{"formula": "V (110) coating on Sc2O3 (110)", "xc": "ML-r2SCAN+rVV10 with HSE06 band edges", "electron barrier [eV]": 1.29}
{"formula": "intermetallic La3SnCa(010) surface", "sg": "Cmmm", "xc": "ML-r2SCAN", "work function [eV]": 2.72}
{"formula": "Be3Rh deposited on a-Al2O3", "xc": "ML-r2SCAN", "remark": "a learned potential made the glass", "unrelaxed work of separation [J/m²]": 2.96}
{"formula": "amorphous Si0.62Sr0.38O1.62", "xc": "ML-r2SCAN", "remark": "a learned potential made the glass", "formation energy [eV/atom]": -3.09}